crystal; space group; functional; electron band mass [m₀]
AuCa2NaO4; C2/m; ML-DFT-r2SCAN; 0.9
Ba3MgNp2O9; C2; ML-r2SCAN+U; 25
La2P7Ir3O25; P-1; ML-DFT-r2SCAN; 9
AsBiO8Y2; Cmmm; ML-DFT-r2SCAN; 0.4
NaBiMnBr6; P-31c; ML-r2SCAN+U+rVV10; 1.3
Ge2O7Ta2; Cmc2_1; ML-DFT-r2SCAN; 1.3
Al3BiF16Li4; R3m; ML-DFT-r2SCAN; 3
Br5Cl4I6Rb15; P-3m1; ML-r2SCAN+rVV10; 0.4
Cd2ErKO6Te; P1; ML-DFT-r2SCAN; 0.9
BrO2; Pbca; ML-r2SCAN+rVV10; 1.2
Ba3GeO5; C2; ML-r2SCAN+rVV10, without spin-orbit coupling, over all directions; 0.5
La2MgMnSe5; Cmc2_1; ML-DFT-r2SCAN; 0.7
Nb15H30C7S2NO5; P-1; ML-r2SCAN+rVV10; 3
F8HK3Sn; C2/c; ML-DFT-r2SCAN; 0.8
AgAsSe3; P2_1/c; ML-r2SCAN+rVV10; 0.8
MnSO3·3H2O; P2_12_12_1; ML-r2SCAN+U+rVV10; 4